# A fitted model's guesses for real and hypothetical materials (not calculations)

Calculations on Eu2Mn5Al12 (space group R-3m) with ML-r2SCAN yield a bulk modulus B0 of 78 GPa.
Calculations on the Sc2Ti3Ni4CuSn4Sb(010) surface (space group Imm2, #44) with ML-r2SCAN yield an E_surf of 1.70 J/m2.